Estimates for ideal, clean interfaces

cubic CdTe(110) grown on cubic BeSe(110) by ML-estimated r²SCAN+rVV10 -> work of separation W<sub>sep</sub> 0.16 J m⁻²
SiC(110) (F-43m) grown on post-perovskite CaPtO<sub>3</sub>(110) by ML-estimated r²SCAN+rVV10 -> work of separation W<sub>sep</sub> 3.94 J m⁻²
Pnma Ni3B(010) on I-42d SiO2(101) by ML-estimated r²SCAN+rVV10 (remark: this method failed a lab check: work of separation) -> work of separation W<sub>sep</sub> 2.28 J m⁻²
Ba(110)/NaF(001) by ML-estimated r²SCAN+rVV10 (remark: this method failed a lab check: a work of adhesion's change between two substrates) -> work of separation W<sub>sep</sub> 0.23 J m⁻²
hexagonal Ti(0001) grown on trigonal Pr<sub>2</sub>O<sub>3</sub>(0001) by ML-estimated r²SCAN+rVV10 (remark: this method failed a lab check: work of separation) -> work of separation W<sub>sep</sub> 2.37 J m⁻²
orthorhombic CaAg(111) grown on tetragonal Ta<sub>2</sub>Ni(101) by ML-estimated r²SCAN+rVV10 -> work of separation W<sub>sep</sub> 2.51 J m⁻²
Al(001)/Ta-ended tungsten carbide-type TaN(0001) by ML-estimated r²SCAN+rVV10 (remark: this method has passed no lab check, and failed one on pairs that react) -> work of separation W<sub>sep</sub> 4.51 J m⁻²
Fd-3m Ge(111) on F-43m ZnSe(111)B by ML-estimated r²SCAN+rVV10 -> work of separation W<sub>sep</sub> 0.95 J m⁻²
cubic SrMg(100) grown on hexagonal AlN(10-10) by ML-estimated r²SCAN+rVV10 (remark: this method failed a lab check: work of separation) -> work of separation W<sub>sep</sub> 1.62 J m⁻²
Pd(001)/OsB<sub>2</sub>(110) by ML-estimated r²SCAN+rVV10 (remark: this method has passed no lab check, and failed one on pairs that react) -> work of separation W<sub>sep</sub> 4.09 J m⁻²
tetragonal Ta<sub>3</sub>B<sub>2</sub>(111) grown on monoclinic MgMoO<sub>4</sub>(110) by ML-estimated r²SCAN+rVV10 (remark: this method failed a lab check: work of separation) -> work of separation W<sub>sep</sub> 1.88 J m⁻²
Rh(001)/HfC(110) by ML-estimated r²SCAN+rVV10 (remark: this method has passed no lab check, and failed one on pairs that react) -> work of separation W<sub>sep</sub> 5.36 J m⁻²
Ti(0001) on MgGa2O4(001) (spinel structure) by ML-estimated r²SCAN+rVV10 (remark: this method failed a lab check: a work of adhesion's change between two substrates) -> work of separation W<sub>sep</sub> 2.59 J m⁻²
L12 HfIr<sub>3</sub>(100) grown on rhombohedral Ca<sub>2</sub>PI(10-14) by ML-estimated r²SCAN+rVV10 (remark: this method failed a lab check: work of separation) -> work of separation W<sub>sep</sub> 2.19 J m⁻²
tetragonal Ta<sub>2</sub>Ni(110) grown on tetragonal TaO<sub>2</sub>(101) by ML-estimated r²SCAN+rVV10 -> work of separation W<sub>sep</sub> 3.67 J m⁻²
fcc Pb(111) grown on cubic TiN(100) by ML-estimated r²SCAN+rVV10 -> work of separation W<sub>sep</sub> 0.85 J m⁻²
cubic LiZn(100) grown on cubic LaAlO<sub>3</sub>(110) by ML-estimated r²SCAN+rVV10 (remark: this method failed a lab check: work of separation) -> work of separation W<sub>sep</sub> 1.11 J m⁻²
Fe(110)/NaF(110) by ML-estimated r²SCAN+rVV10 (remark: this method failed a lab check: a work of adhesion's change between two substrates) -> work of separation W<sub>sep</sub> 0.81 J m⁻²
hcp Tl(0001) grown on orthorhombic YSi(010) by ML-estimated r²SCAN+rVV10 -> work of separation W<sub>sep</sub> 1.35 J m⁻²
P63/mcm Zr5Si3(10-10) on Fd-3m LaRh2(100) by ML-estimated r²SCAN+rVV10 -> work of separation W<sub>sep</sub> 3.71 J m⁻²
rhombohedral Bi<sub>4</sub>Se<sub>3</sub>(0001) grown on hexagonal TaSi<sub>2</sub>(0001) by ML-estimated r²SCAN+rVV10 -> work of separation W<sub>sep</sub> 0.95 J m⁻²
L12 HfIr<sub>3</sub>(111) grown on body-centered tetragonal In(110) by ML-estimated r²SCAN+rVV10 -> work of separation W<sub>sep</sub> 2.98 J m⁻²
tetragonal Nb<sub>4</sub>N<sub>5</sub>(100) grown on hexagonal Mg(10-10) by ML-estimated r²SCAN+rVV10 -> work of separation W<sub>sep</sub> 1.86 J m⁻²
cubic LaPt<sub>2</sub>(111) grown on tetragonal Ba<sub>4</sub>Sb<sub>2</sub>O(101) by ML-estimated r²SCAN+rVV10 (remark: this method failed a lab check: work of separation) -> work of separation W<sub>sep</sub> 1.47 J m⁻²
Pm-3m BaNbO3(100) on Pm-3m HfIr3(100) by ML-estimated r²SCAN+rVV10 -> work of separation W<sub>sep</sub> 3.99 J m⁻²
α-Ta(110) grown on trigonal SrSb<sub>2</sub>O<sub>6</sub>(11-20) by ML-estimated r²SCAN+rVV10 (remark: this method failed a lab check: work of separation) -> work of separation W<sub>sep</sub> 4.36 J m⁻²
hexagonal WC(11-20) grown on SiO<sub>2</sub>(101) (I-42d) by ML-estimated r²SCAN+rVV10 (remark: this method failed a lab check: work of separation) -> work of separation W<sub>sep</sub> 2.57 J m⁻²
Ti(0001) on CdF2(111) (fluorite structure) by ML-estimated r²SCAN+rVV10 (remark: this method failed a lab check: a work of adhesion's change between two substrates) -> work of separation W<sub>sep</sub> 3.17 J m⁻²
L21 Co<sub>2</sub>MnSn(111) grown on hexagonal YGa<sub>2</sub>(11-20) by ML-estimated r²SCAN+rVV10 -> work of separation W<sub>sep</sub> 3.76 J m⁻²
tetragonal MoO<sub>2</sub>(100) grown on rhombohedral BaTiF<sub>6</sub>(01-12) by ML-estimated r²SCAN+rVV10 (remark: this method failed a lab check: work of separation) -> work of separation W<sub>sep</sub> 0.64 J m⁻²
monoclinic BaBiO<sub>3</sub>(010) grown on rhombohedral CdCN<sub>2</sub>(01-12) by ML-estimated r²SCAN+rVV10 -> work of separation W<sub>sep</sub> 0.99 J m⁻²
cubic FeNi<sub>3</sub>(100) grown on orthorhombic Cr<sub>3</sub>C<sub>2</sub>(001) by ML-estimated r²SCAN+rVV10 -> work of separation W<sub>sep</sub> 5.42 J m⁻²